Values estimated by a neural network for real and hypothetical materials

ML-r2SCAN+rVV10 with HSE06 band edges run on CoAl(110) on Sb2O3(100) (valentinite structure) finished: electron barrier height = 1.22 eV
ML-r2SCAN+rVV10 with HSE06 band edges run on Sr(111)/orthorhombic perovskite-type CaSnO3(001) finished: electron barrier height = 0.07 eV
ML-r2SCAN+rVV10 with HSE06 band edges run on Ir(001)/Ga2O3(0001) (corundum type) finished: electron barrier height = 1.94 eV
ML-r2SCAN+rVV10 with HSE06 band edges run on Ni(001)/bismite-type Bi2O3(−101) finished: electron barrier height = 1.48 eV